ML-r2SCAN+U gives MnCoYBaO5 (Cm) a plasma energy of 2.10 eV.